crystal, symmetry, system, theory, result
Ti3Re2Pt, P4/mmm, (111) surface, ML-RPBE, E_ad of C using RPBE 0.91 eV
rhombohedral In7Ni5 (0001) surface, "R-3m, #166", -, ML-RPBE, DFT-RPBE OH adsorption energy 0.06 eV
cubic TaK3Te4 (100) surface, "P-43m, #215", -, ML-r2SCAN, E_ad of H using r²SCAN 0.88 eV
trigonal SrAs2O6 (10-12) surface, "P-31m, #162", -, an ML model of the study of adsorption in HSE06+D4 (starting from r2SCAN's structures), NH3 adsorption energy (HSE06+D4) -1.28 eV
tetragonal Zr2CO (100) surface, "I4_1/amd, #141", -, ML-RPBE, E_ad of N using RPBE -0.49 eV
orthorhombic Ga2ZnSiN4 (110) surface, "Pmn2_1, #31", -, ML-RPBE, E_ad of H using RPBE -0.06 eV
tetragonal Al3CuP2Te2 (001) surface, "P-4m2, #115", -, an ML model of the study of adsorption in HSE06+D4 (starting from r2SCAN's structures), "H* adsorption energy ΔE_ads (hybrid DFT, HSE06+D4) 1.26 eV"
cubic Nb3CrSr4O12 (332) surface, "Im-3m, #229", -, an ML model of the study of adsorption in HSE06+D4 (starting from r2SCAN's structures), "H* adsorption energy ΔE_ads (hybrid DFT, HSE06+D4) -0.83 eV"
AlTeP4Ru4, C2/m, (111) surface, ML-r2SCAN, *H2O adsorption energy ΔE from r2SCAN -0.77 eV
monoclinic magnesium metasilicate (MgSiO3), "C2/c, #15", (110) face, an ML model of the study of adsorption in HSE06 (starting from r2SCAN's structures), adsorption energy E_ads of OH calculated with the HSE06 hybrid functional 1.83 eV
Ti5Po4, I4/m, (110) surface, ML-r2SCAN, *NH3 adsorption energy ΔE from r2SCAN -0.94 eV
monoclinic lanthanum oxyorthosilicate (La2SiO5), "C2/c, #15", (001) face, an ML model of the study of adsorption in HSE06 (starting from r2SCAN+rVV10's structures), adsorption energy E_ads of CO calculated with the HSE06 hybrid functional -0.33 eV
Sr2Bi2O5, P21/c, (100) surface, ML-r2SCAN, *CO adsorption energy ΔE from r2SCAN -0.39 eV
trigonal AuSe2 (0001) surface, "P-3m1, #164", -, ML-RPBE, DFT-RPBE OH adsorption energy 1.36 eV
Pt3Si2, Cmcm, (110) surface, ML-RPBE, E_ad of N using RPBE 0.79 eV
orthorhombic ZrGaCuSe3 (023) surface, "Cmcm, #63", -, an ML model of the study of adsorption in HSE06+D4 (starting from r2SCAN's structures), CO adsorption energy (HSE06+D4) -0.64 eV